Calculated results with some random noise added

{"compound": "monoclinic HfO2", "space_group": "P21/c", "system": "Sn on Hf's site next to W on Hf's site", "method": "approximate HSE06", "(2-/3-) charge transition level above the VBM [eV]": 5.67}